Estimates, from a fitted model

For each compound: ML-estimated compression modulus [GPa]; ML-estimated thermal conductivity k [W/(m K)]; ML-estimated Debye temperature θ_D [kelvin]; ML-estimated melting point [K]; ML-estimated shear modulus [gigapascals]
Pt2Mo3N: 376 12.5 409 1883 143
Cs2Na2SiO4: 46.5 0.88 283 1163 20.3
AlAsF6: 16.7 2.21 306 557 17.8
MgFeO3 [Pm-3m, no. 221]: 160 7.6 610 1539 79
DyAgTe2 [P-421m, no. 113]: 45.4 0.92 180 1346 22.2
Ce2MgIn8: 60 17.2 193 1209 27.9
Er0.6Ga1.4Ti2S7: 55 1.06 318 1276 27.3
F18Sr2Zn7: 75 1.78 342 1167 26.4
GdZn2O4: 139 5.4 400 1800 51
Ba0.42Ni4Sb3.9Sn8.1: 81 25.5 262 970 39.9
NiAl2: 122 91 491 1486 55
C0.8Mn0.2O2: 20.0 4.07 325 600 14.2
Zn2CdAgF7: 82 1.74 302 1042 25.9
V2Ru2I11: 13.2 0.84 119 657 7.9
Sr2Fe0.63Re1.37O6: 170 2.57 396 1687 62
V2TeS6: 33.2 2.04 243 968 17.9